This document contains no calculations or measurements, only machine-learned estimates of what each named method would give. Some random noise has been added.

Surrogate r²SCAN | sulfur on the Ge sublattice at the Ge(110) face beneath a layer of NbSi₂ (remark: an idealized interface) | segregation energy (dopant energy at the best interface site minus that inside the semiconductor) | -2.7 eV
As for a substitutional magnesium atom sitting between the Al film and the Si(111) surface (remark: an idealized interface), the segregation energy (final minus initial energy as the dopant leaves the semiconductor interior for the best interface site) with surrogate r²SCAN comes out at -1.7 eV.
In the surrogate r²SCAN description of an interstitial cobalt atom at the plane of contact between ErS and Si(111) (remark: an idealized interface), the best-site segregation energy (interface minus semiconductor interior) is -1.31 eV.
Applied to rock salt-structured NbN(001) covered first with 7.2e14 atoms/cm² of carbon and then with Sn(100) (remark: this method has passed no lab check, and failed one on pairs that react), surrogate r2SCAN+rVV10 gives the relaxed film-substrate work of separation as about 1.0 J m-2.
Our surrogate r2SCAN+rVV10 estimate of the relaxed interfacial work of separation for HfO₂(-111) (baddeleyite type) covered first with zirconium at 0.31 monolayer coverage and then with Pt(111) (remark: this method failed a lab check: a work of adhesion's change between two substrates) is 1.8 J m-2.
Next is interstitial N next to interstitial Na in zinc-blende SiGe (F-43m, an ordered alloy), where surrogate HSE puts the binding energy E_b (neutral pair from neutral constituents, positive means attraction) at 1.61 eV.
With the surrogate HSE functional, the interstitial-to-cluster binding energy for a vacancy whose nearest neighbours include two In in diamond-cubic germanium with interstitial chromium attached (remark: all defects neutral) works out to about 2.0 eV.
The surrogate r²SCAN number for the segregation energy (final minus initial energy as the dopant leaves the semiconductor interior for the best interface site) of an interstitial tungsten atom sitting between the RhSi (FeSi type) film and the Si(110) surface (remark: an idealized interface) is -2.0 eV.
Density functional theory with surrogate r²SCAN puts the segregation energy per atom (most stable interface position minus a position inside the semiconductor) for a substitutional indium atom in the interfacial region of a-AlO₁.₂₉N₀.₁₄/Si(100) (remark: an idealized interface; a learned potential made the glass) at -0.24 eV.
The surrogate HSE data give the binding energy (positive if they attract) (between neutral defects) for Zn on Ge's site next to interstitial Mn in diamond-cubic Ge (Fd-3m) as about 1.70 eV.
The table lists the surrogate HSE binding energy Eb (positive = bound) for neutral pair from neutral constituents for a vacancy of W next to interstitial vanadium in 2H-WSe2 (P63/mmc) as about 5.89 eV.
Surrogate HSE predicts the binding energy (positive if they attract) (between neutral defects) for a Li_Si-Pd_Si pair in Si to be 1.7 eV.
The relaxed separation energy per unit area for the Pt(111)/O-terminated delafossite-structured PtCoO₂(0001) interface with 10.4 boron atoms per square nanometre (remark: not checked against measurements), according to surrogate r²SCAN, is 4.0 J m-2.
